The following values are all machine-learning estimates of the named functional's results, rather than calculations or measurements. Some random noise has been added.

Estimated r2SCAN | Ag(111) in contact with β-YF3-type YF3(001) across an interface containing 9.2 Si atoms per square nanometre (remark: not checked against measurements) | relaxed separation energy per unit area | 0.2 J/m2
For the relaxed separation energy per unit area for an overlayer of CoAl(110) on Mo-ended A15-type Mo3Si(001) with S at a dose of 7.7e14 cm^-2 at the buried interface (remark: this method has passed no lab check, and failed one on pairs that react), the estimated r2SCAN+rVV10 value is 1.84 J/m2.
With exchange and correlation described by estimated HSE06, the pair stabilization energy (energy saved by combining two neutral defects into a neutral complex) for Cl substituting for O adjacent to the F_O substitutional defect in orthorhombic Si2N2O is 0.29 eV.
In the estimated HSE06 description of S occupying one Si site immediately neighbouring substitutional Li on the Ge site in SiGe (F-43m), the binding energy (cost of moving the two defects far apart, all species neutral) is 3.0 eV.
For the first-neighbour pair formed by the Sc_Ge substitutional defect and Pd at a site normally held by Ge in SiGe, we find the estimated HSE06 neutral-pair binding energy (positive when the pair is more stable than its separate neutral parts) to be 1.26 eV.
Here the pair binding energy (energy of the isolated neutral defects minus that of the neutral pair) for substitutional Si on the O site adjacent to Mg on the Ce sublattice in fluorite CeO2 is given by estimated HSE06 as 2.5 eV.
Estimated segregation energy per atom (most stable interface position minus a position inside the semiconductor) for interstitial Ni at the interface of amorphous Y2Zr2O7 on Si3Ge(001) (remark: an idealized interface; a learned potential made the glass) (estimated r2SCAN): about 0.28 eV.
Q: What is the estimated r2SCAN+rVV10 interfacial work of separation for Sr(001) on ZrN(110) (rock salt structure) with O at 8.3 atoms per nm² between them (remark: this method has passed no lab check, and failed one on pairs that react)? A: 2.3 J/m2.
With estimated HSE06, the association energy (energy released on pairing, with all species neutral) for the nearest-neighbour pair of In at a site normally held by Zn and a single Bi atom replacing O in wurtzite ZnO is 0.7 eV.
The neutral-pair binding energy (positive when the pair is more stable than its separate neutral parts) that estimated HSE06 assigns to the first-neighbour pair formed by Se on the O sublattice and the S-on-O substitution in ZrO2 (P21/c) is about 0.2 eV.
For a single N atom replacing Si located at the SiGe(001)/ScRh3 boundary (remark: an idealized interface), the interfacial dopant segregation energy at the estimated r2SCAN level of theory is -2.00 eV.
What does estimated HSE06 give for the association energy (energy released on pairing, with all species neutral) of a single Ru atom replacing Si and a single Cu interstitial on neighbouring sites in SiGe (F-43m)? 1.5 eV.
This section concerns P on the Si sublattice at the buried interface of WB (relaxed from COD 9008954)-covered Si(001) (remark: an idealized interface), whose dopant segregation energy in estimated r2SCAN is -1.2 eV.
Evaluating the trapping energy (energy released when the neutral cluster binds one more neutral interstitial) for the defect in Si (Fd-3m) made by adding the Al interstitial to the Mg4V cluster with estimated HSE06 gives 4.14 eV.
Result for the Bi(0001)/Ta-ended Ta2AlC(0001) (211 MAX structure) boundary decorated with 1.1e15 atoms/cm² of S (remark: this method has passed no lab check, and failed one on pairs that react), estimated r2SCAN+rVV10 level, separation energy per unit area (after relaxation, impurity kept on the side that minimizes the energy): 0.7 J/m2.
Next is B on a host lattice site where NiAs2 meets Ge(001) (remark: an idealized interface), where estimated r2SCAN puts the segregation energy (negative when the best interface site is more stable than a site inside the semiconductor) at -0.3 eV.
We report the estimated HSE06 defect-pair binding energy for the B_i defect and a single Nb atom replacing Ga in adjacent positions in the InGaAs2 lattice (remark: all defects neutral) as 1.1 eV.
The value we adopt for the estimated HSE06 interstitial binding energy (relative to the existing neutral cluster and a distant neutral interstitial, positive if bound) of the defect in silicon made by adding a single Na interstitial to a vacancy whose nearest neighbours include four In is 0.94 eV.
